Machine-learning estimates, not calculations

ML-predicted DFT-HSE06 gives the (V_O + Be_Hf) complex in monoclinic HfO2 [P21/c] (remark: shallow levels aren't counted) a transition level below conduction band (0/-1) of 1.05 eV.

ML-predicted DFT-HSE06 predicts that the (O_i + In_Si) complex in 4H-SiC (remark: shallow levels aren't counted) has a transition level above valence band (0/-1) of 1.32 eV.